Estimates for ideal, clean interfaces

According to estimated r2SCAN+rVV10, Fm-3m Co2FeAl(100) on Fd-3m SrPd2(100) has a work of separation of 3.09 J/m². According to estimated r2SCAN+rVV10, Cmcm CaSO4(100) on P63/mmc GaS(0001) has a work of separation of 0.24 J/m². At the estimated r2SCAN+rVV10 level, Pm-3m YAg (110) grown on C2/c Cu6Sn5 (100) shows a work of separation of 2.37 J/m². According to estimated r2SCAN+rVV10, Fm-3m DyH2 (110) grown on Pnma MoGe2 (001) has a work of separation of 2.12 J/m². At the estimated r2SCAN+rVV10 level, Pm-3m Po (100) grown on Fm-3m ZrN (100) shows a work of separation of 1.77 J/m². At the estimated r2SCAN+rVV10 level, Pnma TiB (101) grown on I41/amd YSi2 (001) shows a work of separation of 3.31 J/m². At the estimated r2SCAN+rVV10 level, Bi(0001) on Y2SiO5(001) (X2 oxyorthosilicate structure) (remark: this method failed a lab check: a work of adhesion's change between two substrates) shows a work of separation of 0.43 J/m². At the estimated r2SCAN+rVV10 level, P63/mmc Sr (10-11) grown on P63/mmc Re (0001) shows a work of separation of 2.15 J/m². At the estimated r2SCAN+rVV10 level, P-4m2 Si3Ge(110) [diamond structure (100)] on Fm-3m Mg2Ge(111) shows a work of separation of 1.54 J/m². According to estimated r2SCAN+rVV10, Fm-3m LuS(100) on Pm-3m Ti3AlN(100) has a work of separation of 1.55 J/m². At the estimated r2SCAN+rVV10 level, Cmc21 WP2 (010) grown on Pmmn Cu3Al (001) shows a work of separation of 2 J/m². According to estimated r2SCAN+rVV10, R-3m PtCoO2 (01-12) grown on P63/mmc Ti2InN (10-10) has a work of separation of 2.26 J/m². At the estimated r2SCAN+rVV10 level, Fm-3m BaF2 (111) grown on P21/m PbTi3O7 (001) shows a work of separation of 0.97 J/m². At the estimated r2SCAN+rVV10 level, P63/mmc PdTe(0001) on P21/c MoO2(10-1) shows a work of separation of 0.83 J/m². According to estimated r2SCAN+rVV10, Fm-3m NbN(100) on P63/mmc PtSn(10-10) has a work of separation of 1.3 J/m². According to estimated r2SCAN+rVV10, Pm-3m SrZrO3(110) on P21/m HfSe3(10-1) has a work of separation of 0.86 J/m². According to estimated r2SCAN+rVV10, Fm-3m Au (110) grown on Pmn21 Cu2CdGeS4 (010) (remark: this method failed a lab check: work of separation) has a work of separation of 0.95 J/m². At the estimated r2SCAN+rVV10 level, P6/mmm TiB2(10-12) on P4/nmm LaCuOSe(100) (remark: this method failed a lab check: work of separation) shows a work of separation of 1.8 J/m². According to estimated r2SCAN+rVV10, Sr (111) in contact with VC (001) (remark: this method has passed no lab check, and failed one on pairs that react) has a work of separation of 1.65 J/m². At the estimated r2SCAN+rVV10 level, Immm Ti3B4 (001) grown on Pmmn Cu3Al (100) shows a work of separation of 3.04 J/m². At the estimated r2SCAN+rVV10 level, P63/mmc MnSb (10-10) grown on I4/mcm Nb5Si3 (110) shows a work of separation of 2.56 J/m². At the estimated r2SCAN+rVV10 level, Pm-3n V3Sn (100) grown on Fm-3m TmN (100) (remark: this method failed a lab check: work of separation) shows a work of separation of 2.9 J/m². At the estimated r2SCAN+rVV10 level, Cmm2 V2MoO8 (010) grown on R-3m NaInSe2 (01-12) shows a work of separation of 0.22 J/m². At the estimated r2SCAN+rVV10 level, Fd-3m YIr2 (100) grown on Pm-3m TbMg (100) shows a work of separation of 3.94 J/m². At the estimated r2SCAN+rVV10 level, P6422 TaSi2 (10-11) grown on P63/mmc MnSb (10-11) shows a work of separation of 2.45 J/m². At the estimated r2SCAN+rVV10 level, I4/mmm NbPd3 (101) grown on P-421m BaSe3 (100) (remark: this method failed a lab check: work of separation) shows a work of separation of 3.4 J/m². According to estimated r2SCAN+rVV10, R32 Ni3S2 (10-11) grown on Fm-3m Rh2P (110) has a work of separation of 1.83 J/m². At the estimated r2SCAN+rVV10 level, Cmcm YGe (001) grown on Pnma LaAsTe (001) (remark: this method failed a lab check: work of separation) shows a work of separation of 1.12 J/m². At the estimated r2SCAN+rVV10 level, Fd-3m Bi2Ru2O7(111) on P63/mmc Pr(0001) shows a work of separation of 4.62 J/m². At the estimated r2SCAN+rVV10 level, Fd-3m Ti2C (100) grown on Pm-3m ThRh3 (100) shows a work of separation of 5.77 J/m². According to estimated r2SCAN+rVV10, P6/mmm BaAg5(11-21) on C2/c Ta2O5(100) (remark: this method failed a lab check: work of separation) has a work of separation of 0.98 J/m². At the estimated r2SCAN+rVV10 level, I4/mcm CuAl2 (110) grown on Pmmn Cu3Al (001) shows a work of separation of 2.9 J/m².